Machine-learning estimates, not calculations

surrogate HSE06 run on monoclinic HfO2, Ba substituting for Hf as a nearest neighbour of substitutional Cu on the Hf site finished: equilibrium binding energy at mid-gap = 0.19 eV
ML-estimated HSE06 run on 4H-SiC, substitutional Si on the C site with F on the Si sublattice as its nearest neighbour (remark: shallow levels aren't counted) finished: transition level above valence band (+3/+2) = 0.2 eV